crystal, space group, case, method, remark, result
Bi2MgZrO6, R3, -, ML-r2SCAN, without LO-TO splitting, top optical phonon 672 cm-1
CrInO3, P2_1/c, "neutral Cr vacancy, Cr-rich conditions", ML-r2SCAN+U, -, defect formation energy 7.39 eV